At the ML-r2SCAN level, monoclinic AcAlSe3 (Pm, no. 6) shows a formation enthalpy of -1.70 eV/atom.
According to ML-r2SCAN, orthorhombic La3Y9Pd4Au4 (Fmm2, no. 42) has a formation enthalpy of -0.72 eV/atom.
According to ML-r2SCAN+rVV10, orthorhombic RhSF (Pbca, no. 61) has a formation enthalpy of -1.13 eV/atom.
According to ML-r2SCAN, Mg2Pd4Al3Ge (P-4m2) has a formation enthalpy of -0.63 eV/atom.
According to ML-r2SCAN, triclinic Th5MgAs2H8N8 (P-1, no. 2) has a formation enthalpy of -1.09 eV/atom.
At the ML-r2SCAN level, Zr4LaO (P2/m) shows a formation enthalpy of -0.93 eV/atom.
At the ML-r2SCAN level, trigonal AlFeCuW2 (P3, no. 143) shows a formation enthalpy of 0.03 eV/atom.
At the ML-r2SCAN level, Ti2Rh2PdPtGa2 (P-4m2) shows a formation enthalpy of -0.82 eV/atom.
At the ML-r2SCAN level, Sc7Co2Sn2 (Imm2) shows a formation enthalpy of -0.40 eV/atom.
According to ML-r2SCAN+D4, trigonal Li3Ga4Cu2Pt21O3 (P-3m1, no. 164) has a formation enthalpy of -0.51 eV/atom.
At the ML-r2SCAN level, Ti4CP2N (P-3m1) shows a formation enthalpy of -1.34 eV/atom.
According to ML-r2SCAN, orthorhombic SrAu2Al10 (Cmcm, no. 63) has a formation enthalpy of -0.23 eV/atom.
At the ML-r2SCAN level, orthorhombic MgRhGaBi (Amm2, no. 38) shows a formation enthalpy of -0.36 eV/atom.
At the ML-r2SCAN+U level, rhombohedral SrTi7CuO9 (R-3m, no. 166) shows a formation enthalpy of -2.70 eV/atom.
According to ML-r2SCAN, KTiCd5 (P3) has a formation enthalpy of -0.04 eV/atom.
According to ML-r2SCAN, La42Mg4Ni14Ir7Pd (P-3m1) has a formation enthalpy of -0.34 eV/atom.
According to ML-r2SCAN, trigonal Fe2Ru3Ga (P-3m1, no. 164) has a formation enthalpy of -0.15 eV/atom.
According to ML-r2SCAN, Zr3NiAs2 (Pnma) has a formation enthalpy of -1.08 eV/atom.
At the ML-r2SCAN level, monoclinic Pd2H3Al2 (C2/m, no. 12) shows a formation enthalpy of -0.33 eV/atom.
At the ML-HSE06 level, monoclinic Cs2Li2US4 (C2/m, no. 12) shows a formation enthalpy of -1.63 eV/atom.
According to ML-r2SCAN, monoclinic Nb6Ni12Ru2W3 (Cm, no. 8) has a formation enthalpy of -0.19 eV/atom.
According to ML-r2SCAN, monoclinic CoBi3 (P2_1/c, no. 14) has a formation enthalpy of 0.15 eV/atom.
According to ML-r2SCAN, orthorhombic Y6FeAu (Amm2, no. 38) has a formation enthalpy of -0.16 eV/atom.
According to ML-HSE06, tetragonal Mg2SiSnAs4 (I-42d, no. 122) has a formation enthalpy of -0.39 eV/atom.
According to ML-r2SCAN, Sr3V13Ga3Pt8Rh2 (C2/c) has a formation enthalpy of -0.57 eV/atom.
According to ML-r2SCAN, orthorhombic Al2(CN2)NI (Cmmm, no. 65) has a formation enthalpy of -0.72 eV/atom.
According to ML-r2SCAN+rVV10, tetragonal Ba2LiGa3Bi4 (P-4m2, no. 115) has a formation enthalpy of -0.53 eV/atom.
According to ML-r2SCAN, orthorhombic Mn16Fe4Ni5Rh15 (Cmmm, no. 65) has a formation enthalpy of -0.33 eV/atom.
According to ML-r2SCAN, hexagonal Cd3Rh2MoO9 (P6_3/mmc, no. 194) has a formation enthalpy of -1.34 eV/atom.
At the ML-r2SCAN+rVV10 level, In12SbAs2P9 (P-1) shows a formation enthalpy of -0.30 eV/atom.
At the ML-r2SCAN+rVV10 level, P6Te2Rb (P-3m1) shows a formation enthalpy of -0.16 eV/atom.
According to ML-r2SCAN, K6MgSi2O8 (P-1) has a formation enthalpy of -2.43 eV/atom.